Properties predicted by machine learning for materials that may not exist.

We ran ML-r²SCAN+rVV10 on single-layer phosphorene contacted by Ti2CCl2 and found that its unrelaxed work of separation W_sep is 0.26 J/m2.

We ran ML-r²SCAN+rVV10 on single-layer α-In2Se3 (octahedral In down) contacted by Sb (01-12) and found that its unrelaxed work of separation W_sep is 0.36 J/m2.

We ran ML-r²SCAN+rVV10 on monolayer ZrNCl on CuZn(110) and found that its unrelaxed work of separation W_sep is 0.28 J/m2.

When single-layer MoSSe (Se side down) contacted by NbS2 is calculated with ML-r²SCAN+rVV10, the unrelaxed work of separation W_sep is 0.36 J/m2.

When single-layer Sb2Te3 contacted by Sb (01-12) is calculated with ML-r²SCAN+rVV10, the unrelaxed work of separation W_sep is 0.37 J/m2.

When monolayer PdS2 on HfN(100) is calculated with ML-r²SCAN+rVV10, the unrelaxed work of separation W_sep is 3.61 J/m2.

We ran ML-r²SCAN+rVV10 on single-layer WSi2N4 contacted by Ru (0001) and found that its unrelaxed work of separation W_sep is 0.50 J/m2.

We ran ML-r²SCAN+rVV10 on monolayer SnS2 on Nb(100) and found that its unrelaxed work of separation W_sep is 8.64 J/m2.

When single-layer h-BN contacted by PdBi2 is calculated with ML-r²SCAN+rVV10, the unrelaxed work of separation W_sep is 0.27 J/m2.

We ran ML-r²SCAN+rVV10 on monolayer PdS2 on ZrSiSe and found that its unrelaxed work of separation W_sep is 0.28 J/m2.

When single-layer PdSe2 contacted by Ir (100) is calculated with ML-r²SCAN+rVV10, the unrelaxed work of separation W_sep is 3.36 J/m2.

We ran ML-r²SCAN+rVV10 on single-layer PtS2 contacted by Co (0001) and found that its unrelaxed work of separation W_sep is 1.61 J/m2.

We ran ML-r²SCAN+rVV10 on single-layer WSi2N4 contacted by NiAl (110) and found that its unrelaxed work of separation W_sep is 0.34 J/m2.

We ran ML-r²SCAN+rVV10 on single-layer WSi2N4 contacted by TiC (100) and found that its unrelaxed work of separation W_sep is 0.40 J/m2.

We ran ML-r²SCAN+rVV10 on monolayer MoTe2 on VN(100) and found that its unrelaxed work of separation W_sep is 0.61 J/m2.

We ran ML-r²SCAN+rVV10 on single-layer MoSSe (S side down) contacted by CoSi2 (111) and found that its unrelaxed work of separation W_sep is 0.41 J/m2.

We ran ML-r²SCAN+rVV10 on monolayer BiOCl on NiAl(110) and found that its unrelaxed work of separation W_sep is 0.25 J/m2.

We ran ML-r²SCAN+rVV10 on single-layer HfSe2 contacted by Al (111) and found that its unrelaxed work of separation W_sep is 0.49 J/m2.

We ran ML-r²SCAN+rVV10 on monolayer WSSe (S side down) on Au(100) and found that its unrelaxed work of separation W_sep is 0.69 J/m2.

When monolayer ZrNCl on Cd(10-10) is calculated with ML-r²SCAN+rVV10, the unrelaxed work of separation W_sep is 0.29 J/m2.

When single-layer WSSe (Se side down) contacted by Zn (10-10) is calculated with ML-r²SCAN+rVV10, the unrelaxed work of separation W_sep is 0.40 J/m2.

When single-layer ZrS3 contacted by In (101) is calculated with ML-r²SCAN+rVV10, the unrelaxed work of separation W_sep is 0.41 J/m2.

When single-layer PbI2 contacted by Cr (110) is calculated with ML-r²SCAN+rVV10, the unrelaxed work of separation W_sep is 2.32 J/m2.

When single-layer ZrNCl contacted by TiN (110) is calculated with ML-r²SCAN+rVV10, the unrelaxed work of separation W_sep is 1.18 J/m2.